These calculated values have been blurred a little, so none is exact

A vacancy–Be defect pair (V_{Al}–Be_{Al}) in w-AlN was studied in approximate DFT-HSE06 (remark: Be_Al–v_Al(+1) can rearrange into a lower defect; the host may rearrange around Be_Al–v_Al(+1); Be_Al–v_Al can rearrange into a lower defect), where its transition level above valence band (+1/0) equals 1.8 eV.
Within approximate DFT-HSE06, Zn on Si's site next to a vacancy of Si in diamond cubic Si (space group Fd-3m) is found to have a binding energy (positive if they attract) (Zn_Si(0) + v_Si(0) → Zn_Si–v_Si(0)) of 2.76 eV.
A H–Al defect pair (Hᵢ–Al_{Zr}) in m-ZrO₂ was studied in approximate DFT-HSE06, where its binding energy (positive if they attract) (Al_Zr(0) + H_i(+1) → Al_Zr–H_i(+1)) equals -0.07 eV.
A Sn–Si defect pair (Sn_{Ga}–Si_{Ga}) in wurtzite GaN was studied in approximate DFT-HSE06, where its binding energy (positive if they attract) (between neutral defects) equals -0.51 eV.
A S–C defect pair (S_{O}–C_{O}) in quartz (SiO₂) (space group P3₂21) was studied in approximate DFT-HSE06, where its binding energy (positive if they attract) (Fermi level at mid-gap) equals 0.57 eV.
A N–Ti defect pair (Nᵢ–Ti_{Hf}) in monoclinic HfO₂ (space group P2₁/c) was studied in approximate DFT-HSE06 (remark: Ti_Hf–N_i(-3) can rearrange into a lower defect; Ti_Hf–N_i can rearrange into a lower defect; N_i(-3) can rearrange into a lower defect; the host may rearrange around N_i(-3); N_i can rearrange into a lower defect), where its binding energy (positive if they attract) (Ti_Hf(0) + N_i(-3) → Ti_Hf–N_i(-3)) equals 1 eV.
Within approximate DFT-HSE06, a Hf–C defect pair (Hf_{Ga}–C_{O}) in β-Ga₂O₃ (space group C2/m) (remark: the host may rearrange around C_O–Hf_Ga(+3); the host may rearrange around C_O(+2)) is found to have a binding energy (positive if they attract) (C_O(+2) + Hf_Ga(+1) → C_O–Hf_Ga(+3)) of -1.34 eV.
A vacancy–As defect pair (V_{C}–As_{C}) in diamond (C) was studied in approximate DFT-HSE06, where its transition level above valence band (0/-1) equals 1.34 eV.
An O–Sc defect pair (Oᵢ–Sc_{Si}) in 4H-SiC was studied in approximate DFT-HSE06, where its transition level below conduction band (0/-1) equals 2.01 eV.
A Mg–C defect pair (Mg_{Al}–C_{Al}) in alpha-Al₂O₃ was studied in approximate DFT-HSE06, where its transition level above valence band (+3/+2) equals -0.24 eV.
Within approximate DFT-HSE06, a vacancy–vacancy defect pair (V_{O}–V_{O}) in HfSiO₄ (space group I4₁/amd) is found to have a transition level below conduction band (+4/+2) of 3.93 eV.
Within approximate DFT-HSE06, a W–Ga defect pair (W_{Hf}–Ga_{Hf}) in ordered Hf₀.₅Zr₀.₅O₂ (space group Pc) (alloy in an ordered configuration) (remark: a level of Ga_Hf–W_Hf may be missing) is found to have a binding energy (positive if they attract) (between neutral defects) of 3 eV.